# Machine-learning estimates for possibly hypothetical materials (not calculations)

ML-r2SCAN meta-GGA run on trigonal CHf2Sn2 (P-3m1) finished: electrical resistivity at 300 K = 16 micro-ohm cm
ML-r2SCAN meta-GGA run on Zr3In/a-HfO2 stack (remark: a learned potential made the glass; this method failed a lab check) finished: effective work function = 3.5 eV